These calculated values have been blurred a little, so none is exact

approximate HSE06 predicts that lutetium at a hafnium site beside an aluminum atom occupying a hafnium site in monoclinic HfO2 (remark: the host may rearrange around Al_Hf–Lu_Hf(0)) has a pair binding energy at total charge 0 of 1.45 eV.

approximate HSE06 gives a nearest-neighbor pair of Mg substituting for Al and Ge replacing an Al atom in α-Al2O3 a +1/0 thermodynamic level (from VBM) of -0.16 eV.

approximate HSE06 gives the In_Ga-Be_i pair in wurtzite GaN [P63mc] a neutral-state association energy of 0.35 eV.

approximate HSE06 gives Hf on Al's site next to a vacancy of N in w-AlN a location of ε(0/-1) above the valence band edge of 4.48 eV.

approximate HSE06 gives an extra F atom between lattice sites adjacent to B occupying one C site in 4H-SiC [P63mc] an energy lowering upon pairing, B_C(+1) + F_i(+1) → B_C–F_i(+2) of 2.13 eV.

approximate r2SCAN predicts that Ru_int, q = +4 in monoclinic ZrO2 (unpaired electrons: 2) has a migration barrier (along [1 0 1]) of 3.07 eV.

approximate HSE06 predicts that an antimony atom occupying a silicon site next to a vacancy on the silicon site in silicon has a transition level above valence band (+1/0) of 0.14 eV.

approximate HSE06 gives interstitially diffusing P in charge state -1 in SiO2 (α-quartz) a rate-limiting migration barrier (along [0 0 1]) of 0.78 eV.